{"formula": "gallium-germanium-selenium glass (7 at.% Ga, 6 at.% Ge and 87 at.% Se)", "xc": "ML-r2SCAN+rVV10", "remark": "a learned potential made the glass", "formation energy [eV/atom]": -0.07}
{"formula": "amorphous Al96Mg4 oxynitride with 50% N", "xc": "ML-r2SCAN+rVV10", "remark": "a learned potential made the glass", "formation energy [eV/atom]": -2.22}